Estimated by a model fitted to DFT

BeO in P63mc, S in interstitial configuration, q = 0, wurtzite by ML-r2SCAN => long-range migration barrier 0.96 eV
ZnTe, In in interstitial configuration carrying total charge +3, zinc-blende by estimated HSE06 => activation energy for migration 1.12 eV
CdTe in F-43m, interstitial S diffusion, zinc-blende, charge +2 by estimated r2SCAN => energy barrier for diffusion (excluding formation) 0.63 eV
SiC in P63mc, migration of interstitial Cu, 4H, charge +2 by ML-estimated r2SCAN => diffusion barrier 1.66 eV